# Predictions of a model fitted to DFT for real and hypothetical materials (not calculations)

We ran ML-r2SCAN with HSE06 band edges on Hf3Ge2 on c-BN(110) (remark: this method failed a lab check) and found that its ΦBn is 3.08 eV.
We ran ML-r2SCAN with HSE06 band edges on the NbN/AlP(001) metal-semiconductor junction (remark: this method failed a lab check) and found that its ΦBn is 0.80 eV.
When the Ta2Se/Ge(110) metal-semiconductor junction is calculated with ML-r2SCAN with HSE06 band edges (remark: this method failed a lab check), the ΦBn is 0.52 eV.
We ran ML-r2SCAN with HSE06 band edges on Nb2AlC on O-terminated diamond(110) (remark: this method failed a lab check) and found that its ΦBn is 3.69 eV.
When the ZrW2/InAlP2(001) metal-semiconductor junction is calculated with ML-r2SCAN with HSE06 band edges (remark: this method failed a lab check), the ΦBn is 0.92 eV.
When the CuAl/GaSb(100) metal-semiconductor junction is calculated with ML-r2SCAN with HSE06 band edges (remark: this method failed a lab check), the ΦBn is 0.31 eV.
We ran ML-r2SCAN with HSE06 band edges on TaNi3 on AlGaAs2(110) (remark: this method failed a lab check) and found that its ΦBn is 0.83 eV.
We ran ML-r2SCAN with HSE06 band edges on the TiPt8/O-terminated diamond(110) metal-semiconductor junction (remark: this method failed a lab check) and found that its ΦBn is 3.48 eV.
We ran ML-r2SCAN with HSE06 band edges on the PdSn4/c-BN(001) metal-semiconductor junction (remark: this method failed a lab check) and found that its ΦBn is 3.27 eV.
We ran ML-r2SCAN with HSE06 band edges on the TaSi2/GaN(000-1) metal-semiconductor junction (remark: this method failed a lab check) and found that its ΦBn is 0.08 eV.
When the PtSn/3C-SiC(110) metal-semiconductor junction is calculated with ML-r2SCAN with HSE06 band edges (remark: this method failed a lab check), the ΦBn is 0.71 eV.
We ran ML-r2SCAN with HSE06 band edges on RuO2 on H-terminated diamond(001) (remark: this method failed a lab check) and found that its ΦBn is 4.91 eV.
When the ZrSi2/ZnO(000-1) metal-semiconductor junction is calculated with ML-r2SCAN with HSE06 band edges (remark: this method failed a lab check), the ΦBn is 0.25 eV.
We ran ML-r2SCAN with HSE06 band edges on the YB2/ZnO(10-10) metal-semiconductor junction (remark: this method failed a lab check) and found that its ΦBn is -0.19 eV.
We ran ML-r2SCAN with HSE06 band edges on the V2C/Si(100) metal-semiconductor junction (remark: this method failed a lab check) and found that its ΦBn is 0.47 eV.
When ScRh on GaN(10-10) is calculated with ML-r2SCAN with HSE06 band edges (remark: this method failed a lab check), the ΦBn is 0.63 eV.